Predictions of a model fitted to DFT for materials that may not exist

* Au₇In₁₀Pt₃Ru₃Sr₂ [I4/mmm, #139]: ML-DFT (r2SCAN) bulk modulus 106 GPa
* O₄Y₂Zn [P2₁/c, #14]: ML-DFT (r2SCAN) shear modulus 58 GPa